According to ML-r2SCAN, the Ca-Zn-Sn compound Ca5ZnSn3 (No. 193) has a lowest bare plasma energy over all polarisations of 1.6 eV.

According to ML-r2SCAN, the Pd-In-Al compound Pd2InAl (No. 123) has a lowest bare plasma energy over all polarisations of 6.9 eV.

According to ML-r2SCAN, the Sr-Al-Ga-Ag compound Sr9Al2Ga2Ag3 (No. 69) has a lowest bare plasma energy over all polarisations of 2.2 eV.

At the ML-r2SCAN level, the Fe-Co-Rh compound Fe6CoRh (No. 65) shows a lowest bare plasma energy over all polarisations of 5.2 eV.

At the ML-r2SCAN level, Ca2Au4ZnIn3 (Cmcm) shows a lowest bare plasma energy over all polarisations of 4.2 eV.

According to ML-r2SCAN, Ir5Zn2P (Pbam) has a lowest bare plasma energy over all polarisations of 2.7 eV.

According to ML-r2SCAN, Rh4SbTe3 (No. 1) has a lowest bare plasma energy over all polarisations of 2.3 eV.

At the ML-r2SCAN level, TaNiAs2 (tantalum nickel arsenide) (No. 164) shows a lowest bare plasma energy over all polarisations of 4.7 eV.

At the ML-r2SCAN level, the Mg-Rh-Ag compound Mg6RhAg5 (No. 71) shows a lowest bare plasma energy over all polarisations of 6.1 eV.

According to ML-r2SCAN, Y3Ni2Zn (P4/mmm) has a lowest bare plasma energy over all polarisations of 4.1 eV.

At the ML-r2SCAN level, the Sc-Pt-Mg compound ScPtMg6 (No. 123) shows a lowest bare plasma energy over all polarisations of 4.4 eV.

At the ML-r2SCAN level, SbLaNiPd (No. 38) shows a lowest bare plasma energy over all polarisations of 2.2 eV.